Fm3̄m SrF₂ (111)/P2₁3 RuSi (100) heterointerface, lattice match 2 by ML-r2SCAN+rVV10 with HSE06 band edges -> VBM of SrF₂ relative to RuSi -5.51 eV
I41/a CaZnF4(101) on F-43m GaAs(110) by ML-r2SCAN+rVV10 with HSE06 band edges -> VBM of CaZnF₄ relative to GaAs -5.04 eV
Cmc2₁ SrBi₂Ta₂O₉ (110)/R3̄m NaInSe₂ (011̄2) heterointerface by ML-r2SCAN+rVV10 with HSE06 band edges -> VBM of SrBi₂Ta₂O₉ relative to NaInSe₂ -1.31 eV
P21/c As2Se3(010) on Fd-3m Ge(100) by ML-r2SCAN+rVV10 with HSE06 band edges -> VBM of As₂Se₃ relative to Ge -1.11 eV
I4̄2d MgGeP₂ (100)/R3̄m Sb₂Te₂Se (0001) heterointerface by ML-r2SCAN+rVV10 with HSE06 band edges -> VBM of MgGeP₂ relative to Sb₂Te₂Se -0.49 eV
Immm Na₂PtO₂ (001)/Cmc2₁ Sr₂Nb₂O₇ (010) heterointerface by ML-r2SCAN+rVV10 with HSE06 band edges -> VBM of Na₂PtO₂ relative to Sr₂Nb₂O₇ 2.88 eV
I-4 ZnGa2Te4(100) on R-3 La4Ti3O12(10-14) by ML-r2SCAN+rVV10 with HSE06 band edges -> VBM of ZnGa₂Te₄ relative to La₄Ti₃O₁₂ 1.19 eV
Fm3̄m PbSe (100)/P4mm BaTiO₃ (110) heterointerface by ML-r2SCAN+rVV10 with HSE06 band edges -> VBM of PbSe relative to BaTiO₃ 2.79 eV